Estimated by a model fitted to DFT

Q: What does ML-estimated r2SCAN+rVV10 give for ScPd3(110) deposited on SmSI(0001) (remark: this method failed a lab check: work of separation)?
A: The ideal work of separation is 0.83 J m⁻².

Q: What does ML-estimated r2SCAN+rVV10 give for P42/mnm SnO2(101) on Pnma LaBO3(011)?
A: The ideal work of separation is 1.12 J m⁻².

Q: What does ML-estimated r2SCAN+rVV10 give for Cd(0001) deposited on β-Co(100)?
A: The ideal work of separation is 2.39 J m⁻².

Q: What does ML-estimated r2SCAN+rVV10 give for MgB4(101) deposited on K3AuO(110)?
A: The ideal work of separation is 1.05 J m⁻².

Task: estimate the ML-estimated r2SCAN+rVV10 result for TmAu(111) deposited on Ti6O(0001).
Answer: ideal work of separation 3.19 J m⁻²

Q: What does ML-estimated r2SCAN+rVV10 give for Ti5Si3(0001) deposited on InTe(111)?
A: The ideal work of separation is 2.64 J m⁻².

Task: estimate the ML-estimated r2SCAN+rVV10 result for Nb5N6(10-10) deposited on ZrSi2(001).
Answer: ideal work of separation 2.79 J m⁻²

Q: What does ML-estimated r2SCAN+rVV10 give for GaBO3(10-14) deposited on Ca2Si(100)?
A: The ideal work of separation is 1.09 J m⁻².

Task: estimate the ML-estimated r2SCAN+rVV10 result for a film of Cr(110) on BaWO4(001) (remark: this method failed a lab check: a work of adhesion's change between two substrates).
Answer: ideal work of separation 1.4 J m⁻²

Task: estimate the ML-estimated r2SCAN+rVV10 result for NbP(101) deposited on In(101).
Answer: ideal work of separation 1.95 J m⁻²

Q: What does ML-estimated r2SCAN+rVV10 give for Pm-3m TaIr3(110) on I-42d ZnSiAs2(100) (remark: this method failed a lab check: work of separation)?
A: The ideal work of separation is 2.88 J m⁻².

Q: What does ML-estimated r2SCAN+rVV10 give for P4/mmm FePt(001) on P42/mnm RuO2(101)?
A: The ideal work of separation is 3.62 J m⁻².

Q: What does ML-estimated r2SCAN+rVV10 give for Mo3Si(110) deposited on Ca2SnO4(101) (remark: this method failed a lab check: work of separation)?
A: The ideal work of separation is 2.58 J m⁻².

Q: What does ML-estimated r2SCAN+rVV10 give for MoB2(10-11) deposited on HfTe5(021)?
A: The ideal work of separation is 1.95 J m⁻².

Task: estimate the ML-estimated r2SCAN+rVV10 result for WB(001) deposited on PaN(100).
Answer: ideal work of separation 2.95 J m⁻²

Q: What does ML-estimated r2SCAN+rVV10 give for A15 W(110) deposited on BeTe(110) (remark: this method failed a lab check: work of separation)?
A: The ideal work of separation is 2.15 J m⁻².